- Sc12Ni6Zn (#204): ML-r2SCAN meta-GGA log moment slope with log volume 1.77
- Sn5TaCo6 (#65): ML-r2SCAN meta-GGA log moment slope with log volume 1.61
- C22H24MnS4O8 (#2): ML-r2SCAN+rVV10 log moment slope with log volume -0.02
- C12H10CoN8 (#2): ML-r2SCAN+rVV10 log moment slope with log volume -0.01